Surrogate-model predictions

Compound; Space group; System; Functional; Result
rutile TiO2; P42/mnm; As on Ti's site next to Se on O's site; ML-predicted HSE06 hybrid DFT; binding energy (positive if bound) for neutral defects 0.33 eV
AlAs; -; sulfur–hafnium complex (S_As–Hf_Al); ML-predicted HSE06 hybrid DFT; binding energy (positive if bound) for Hf_Al^{0} + S_As^{1+} + e⁻ ⇌ (Hf_Al-S_As)^{0} 0.62 eV
monoclinic HfO2; P2_1/c, monoclinic; beryllium–tin complex (Be_i–Sn_Hf); ML-HSE06 hybrid DFT; binding energy (positive if bound) for neutral defects 1.25 eV
rhombohedral AlLaO3; -; sodium–barium complex (Na_Al–Ba_Al); ML-estimated HSE06 hybrid DFT; binding energy (positive if bound) for Ba_Al^{1+} + Na_Al^{2-} ⇌ (Ba_Al-Na_Al)^{1-} 0.87 eV
GaAs; -; selenium–iodine complex (Se_As–I_As); ML-predicted HSE06 hybrid DFT; binding energy (positive if bound) for neutral defects 0.08 eV
CaF2; Fm-3m; Si on F's site next to interstitial K; surrogate HSE06 hybrid DFT; binding energy (positive if bound) for Si_F^{2-} + K_i^{1+} ⇌ (Si_F-K_i)^{1-} 1.52 eV
ZnO; -; titanium–chlorine complex (Ti_Zn–Cl_O); ML-predicted HSE06 hybrid DFT; binding energy (positive if bound) for Fermi level in the middle of the gap -1.26 eV
sapphire (Al2O3); -; sulfur–magnesium complex (S_O–Mg_Al); ML-HSE06 hybrid DFT; binding energy (positive if bound) for Mg_Al^{0} + S_O^{3+} ⇌ (Mg_Al-S_O)^{3+} 2.51 eV
Si; -; defect pair of vanadium at an interstitial site and iron at an interstitial site; ML-estimated HSE06 hybrid DFT; binding energy (positive if bound) for Fe_i^{0} + vanadium_i^{0} ⇌ (Fe_i-vanadium_i)^{0} 0.74 eV
cubic Sc2O3; Ia-3, cubic; tin–tin complex (Sn_Sc–Sn_Sc); ML-estimated HSE06 hybrid DFT; binding energy (positive if bound) for Sn_Sc^{1+} + Sn_Sc^{1+} ⇌ (Sn_Sc-Sn_Sc)^{2+} -0.23 eV
GaN; -; hafnium–beryllium complex (Hf_Ga–Be_Ga); ML-HSE06 hybrid DFT; binding energy (positive if bound) for Be_Ga^{1-} + Hf_Ga^{1+} ⇌ (Be_Ga-Hf_Ga)^{0} 0.59 eV
hexagonal La2O3; P-3m1, trigonal; sulfur–phosphorus complex (S_O–P_O); ML-estimated HSE06 hybrid DFT; binding energy (positive if bound) for P_O^{5+} + S_O^{3+} ⇌ (P_O-S_O)^{8+} 0.11 eV
beta-Si3N4; -; zinc–carbon complex (Zn_Si–C_Si); ML-HSE06 hybrid DFT; binding energy (positive if bound) for neutral defects 1.32 eV
diamond (C); -; silicon–ruthenium complex (Si_C–Ru_C); estimated HSE06 hybrid DFT; binding energy (positive if bound) for Fermi level in the middle of the gap -0.58 eV
3C-SiC; F-43m, cubic; phosphorus–nitrogen complex (P_Si–N_Si); ML-estimated HSE06 hybrid DFT; binding energy (positive if bound) for N_Si^{0} + P_Si^{1+} + e⁻ ⇌ (N_Si-P_Si)^{0} 0.57 eV
CuAu-I ordered In0.5Ga0.5As; P-4m2, tetragonal; chromium–selenium complex (Cr_i–Se_As), alloy with ordered site occupancy; ML-estimated HSE06 hybrid DFT; binding energy (positive if bound) for neutral defects -0.09 eV